Estimated by a model fitted to DFT

surrogate r2SCAN+rVV10 predicts that monoclinic AlNbO$_4$(110) covered by rhombohedral TiNb$_3$O$_6$(10$\bar{1}$1) has a work of interfacial separation of 2.7 J/m2.
surrogate r2SCAN+rVV10 gives cubic LaPb$_3$(100) covered by cubic TmAu(100) a work of interfacial separation of 2.3 J/m2.
surrogate r2SCAN+rVV10 predicts that orthorhombic ZnO$_2$H$_2$(010) covered by cubic ThTe(111) (remark: this method failed a lab check: work of separation) has a work of interfacial separation of 2.2 J/m2.
surrogate r2SCAN+rVV10 predicts that orthorhombic CaH$_2$(001) covered by orthorhombic PbZrO$_3$(011) has a work of interfacial separation of 1.4 J/m2.
surrogate r2SCAN+rVV10 predicts that cubic HoRh(100) covered by cubic Ra(110) has a work of interfacial separation of 2.1 J/m2.
surrogate r2SCAN+rVV10 predicts that Pm-3m ScPt3(111) on P63mc AlN(11-20) (remark: this method failed a lab check: work of separation) has a work of interfacial separation of 2.4 J/m2.
surrogate r2SCAN+rVV10 predicts that P21/m MoTe2(001) on P4/mmm TiAl(101) has a work of interfacial separation of 1.1 J/m2.
surrogate r2SCAN+rVV10 gives tetragonal FePt(100) covered by hexagonal Tm(0001) a work of interfacial separation of 4.4 J/m2.
surrogate r2SCAN+rVV10 gives rhombohedral Bi$_2$Te$_3$(0001) covered by cubic Bi$_2$Ru$_2$O$_7$(111) (remark: this method failed a lab check: work of separation) a work of interfacial separation of 0.5 J/m2.
surrogate r2SCAN+rVV10 gives cubic OsSi(100) covered by tetragonal HfH$_2$(112) (remark: this method failed a lab check: work of separation) a work of interfacial separation of 3.7 J/m2.
surrogate r2SCAN+rVV10 gives Sn(100) on CuAl2-structured Ta$_2$Si(112) (remark: this method has passed no lab check, and failed one on pairs that react) a work of separation (WoS) of 2.4 J/m2.
surrogate r2SCAN+rVV10 gives cubic Si(111) covered by orthorhombic BaZnOS(001) a work of interfacial separation of 1.3 J/m2.
surrogate r2SCAN+rVV10 predicts that R-3m CaGa2As2(10-14) on I4/mmm BaO2(001) has a work of interfacial separation of 0.8 J/m2.
surrogate r2SCAN+rVV10 predicts that cubic Ag(110) covered by orthorhombic Co$_2$Si(101) has a work of interfacial separation of 2.7 J/m2.
surrogate r2SCAN+rVV10 gives trigonal MgO$_2$H$_2$(0001) covered by monoclinic MoTe$_2$(001) (remark: this method failed a lab check: work of separation) a work of interfacial separation of 0.3 J/m2.
surrogate r2SCAN+rVV10 predicts that rhombohedral TlBiS$_2$(10$\bar{1}$4) covered by tetragonal Bi$_2$O$_2$Te(103) has a work of interfacial separation of 0.7 J/m2.
surrogate r2SCAN+rVV10 gives Ag(001) on CaWO4(112) (scheelite structure) (remark: this method failed a lab check: a work of adhesion's change between two substrates) a work of separation (WoS) of 0.6 J/m2.
surrogate r2SCAN+rVV10 predicts that cubic ScPd$_3$(111) covered by tetragonal Sr$_2$Nb$_5$O$_9$(001) has a work of interfacial separation of 1.7 J/m2.
surrogate r2SCAN+rVV10 gives orthorhombic MoGe$_2$(001) covered by hexagonal Dy(0001) a work of interfacial separation of 3.7 J/m2.
surrogate r2SCAN+rVV10 gives rhombohedral PdCoO$_2$(0001) covered by hexagonal YB$_2$(10$\bar{1}$1) a work of interfacial separation of 4.6 J/m2.
surrogate r2SCAN+rVV10 predicts that Cu(111) on berlinite-structured GaPO$_4$(01$\bar{1}$2) (remark: this method failed a lab check: a work of adhesion's change between two substrates) has a work of separation (WoS) of 0.9 J/m2.
surrogate r2SCAN+rVV10 predicts that hexagonal YSi$_2$(11$\bar{2}$0) covered by cubic FeNi$_3$(110) has a work of interfacial separation of 3.3 J/m2.
surrogate r2SCAN+rVV10 gives rhombohedral CsICl$_2$(10$\bar{1}$1) covered by cubic CdTe(110) a work of interfacial separation of 0.4 J/m2.
surrogate r2SCAN+rVV10 predicts that cubic NaBr(100) covered by tetragonal BaO$_2$(110) has a work of interfacial separation of 0.4 J/m2.
surrogate r2SCAN+rVV10 gives orthorhombic Bi$_2$O$_2$S(021) covered by rhombohedral Sr$_2$NBr(10$\bar{1}$1) a work of interfacial separation of 1 J/m2.
surrogate r2SCAN+rVV10 predicts that Pnnm CuSe2(001) on R-3 Y6WO12(01-12) (remark: this method failed a lab check: work of separation) has a work of interfacial separation of 0.8 J/m2.
surrogate r2SCAN+rVV10 gives tetragonal Rb$_2$CaH$_4$(001) covered by cubic ZnSe$_2$(100) a work of interfacial separation of 0.3 J/m2.
surrogate r2SCAN+rVV10 gives tetragonal Zr$_2$Ni(101) covered by cubic ScS(100) a work of interfacial separation of 1.8 J/m2.
surrogate r2SCAN+rVV10 gives Fm-3m TiC(100) on P6/mmm BaAg5(10-10) a work of interfacial separation of 1.3 J/m2.
surrogate r2SCAN+rVV10 gives SiO$_2$(101) (P4$_1$2$_1$2) covered by trigonal Ti$_3$O(0001) (remark: this method failed a lab check: work of separation) a work of interfacial separation of 3.4 J/m2.
surrogate r2SCAN+rVV10 predicts that P63/mmc Sr(0001) on P63/mmc PtSn(10-10) has a work of interfacial separation of 1.9 J/m2.
surrogate r2SCAN+rVV10 predicts that Sc(0001) on ZnO(10−10) (wurtzite structure) (remark: this method failed a lab check: a work of adhesion's change between two substrates) has a work of separation (WoS) of 2.7 J/m2.